{"compound": "LiO12P4Tl", "space_group": "C2/c", "method": "ML-r2SCAN meta-GGA", "total (electronic + ionic) dielectric constant": 6.47}
{"compound": "B2CaGa2O7", "space_group": "P-1", "method": "ML-r2SCAN meta-GGA", "total (electronic + ionic) dielectric constant": 8.6}
{"compound": "LaBiTe2", "space_group": "R-3m", "method": "ML-r2SCANh", "total (electronic + ionic) dielectric constant": 27.1}
{"compound": "Mg2SiO4", "space_group": "R-3", "method": "ML-r2SCAN meta-GGA", "total (electronic + ionic) dielectric constant": 5.44}